A fitted model's guesses for known or invented materials (not simulated directly):

According to ML-r2SCAN shifted to the HSE06 gap, F<sub>4</sub>ScV (P1) has an onset of direct absorption at 1 per μm of 2.65 eV.
At the ML-r2SCAN shifted to the HSE06 gap level, Fe<sub>4</sub>HfO<sub>10</sub>Se<sub>4</sub>Tc<sub>3</sub> (Pmmm) shows an onset of direct absorption at 1 per μm of 1.71 eV.